Machine-learning estimates, not calculations

Compound, Functional, Remark, Work of separation [J/m²]
zirconium nitride (100) on top of niobium phosphide (101), ML-r2SCAN+rVV10, -, 2.2
silver(110) on top of holmium arsenide (100), ML-r2SCAN+rVV10, -, 1.4
holmium monotelluride (100) on top of thorium(110), ML-r2SCAN+rVV10, -, 1.4
Fm-3m LaSb(100) on C2/c BiVO4(11-1), ML-r2SCAN+rVV10, this method failed a lab check: work of separation, 1.1
aluminum phosphide (111)B on top of samarium oxysulfide (0001), ML-r2SCAN+rVV10, -, 1.2
sodium oxide (110) (antifluorite type) with a CuZn(110) overlayer, ML-r2SCAN+rVV10, this method failed a lab check: a work of adhesion's change between two substrates, 1.4
lithium oxide (111) (antifluorite type) with a tungsten(110) overlayer, ML-r2SCAN+rVV10, this method failed a lab check: a work of adhesion's change between two substrates, 0.5
beryllium telluride (111)B on top of yttrium fluorosulfide (0001), ML-r2SCAN+rVV10, -, 1